These calculated values have been blurred a little, so none is exact.

In approximate HSE06 hybrid DFT, the metastable (+5/+4) defect level below the bottom of the conduction band associated with the V_Ga–S_O pair in β-Ga2O3 (remark: S_O–v_Ga(+5) may not be converged; S_O–v_Ga can rearrange into a lower defect) is about 1.88 eV.
Approximate HSE06 hybrid DFT | the C_O–C_O pair in ordered Hf0.5Zr0.5O2 (Pc, monoclinic, an ordered alloy) (remark: a level of C_O–C_O may be missing) | pairing energy (neutral defects, > 0 is attractive) | 4.7 eV
The value we adopt for the approximate r2SCAN meta-GGA unrelaxed W_sep of a-HfSiO4 covered by crystalline W3Nb, with 2 interfacial O atoms per nm² (remark: a learned potential made the glass) is 1.69 J m⁻².
For the Fe-on-Ga or Fe-on-In substitutional defect at the interface of In0.25Ga0.75As on (001) GaAs (1.56×10¹⁴ per cm²), the approximate r2SCAN meta-GGA partition energy E_part (in In0.25Ga0.75As − in GaAs) is -0.14 eV.
Q: What is the approximate r2SCAN meta-GGA segregation energy from bulk GaAs for Si in place of Al or Ga at the interface of Al0.25Ga0.75As on GaAs(001) (0.78×10¹⁴ per cm²)? A: about -0.02 eV.
Evaluating the Qd for vacancy-assisted diffusion of substitutional Mn on W sites in bcc W with approximate r2SCAN meta-GGA gives about 5.6 eV.
In this work, the Schottky barrier height for holes for AgZn on ZnSe (110) (remark: this method failed its lab check) at the approximate r2SCAN with HSE06 band edges level is about 0.69 eV.
As for a Σ3(112) grain boundary in Ir with P in hole 1, the average segregation energy per defect with approximate r2SCAN meta-GGA comes out at -1.47 eV.
For a system consisting of N on Ge's site next to interstitial H in diamond-cubic Ge (Fd-3m) (remark: N_Ge–H_i(-1) may not be converged; at or just beyond a band edge in HSE06), the approximate HSE06 hybrid DFT (−1/−2) defect level above the top of the valence band is 0.7 eV.
Question: For the C_N–B_Si pair in beta-Si3N4, what is the pairing energy (EF = Ev + Eg/2, > 0 is attractive) in approximate HSE06 hybrid DFT? Answer: -0.72 eV.
Next is the Ga_Al–C_Al pair in alpha-Al2O3 (remark: C_Al–Ga_Al(-1) has rearranged away from the named sites), where approximate HSE06 hybrid DFT puts the metastable (−1/−2) defect level below the bottom of the conduction band at about 1.90 eV.
The segregation energy from bulk GaAs obtained with approximate HSE06 hybrid DFT for Te substituting for As at the In0.25Ga0.75As/GaAs(001) heterointerface (1.56×10¹⁴ per cm²) is 0.0 eV.
